Na3LiGa4Se6 in C2/m by ML-r2SCAN+rVV10 => formation enthalpy -1.0 eV per atom